Surrogate-model predictions

- HfZrO4 [Pc], complex of silver in place of one hafnium atom and an iron atom at an interstitial site, an ordered alloy: ML-predicted HSE06 (remark: shallow levels aren't counted) -1/-2 charge-state transition energy above the VBM 3.22 eV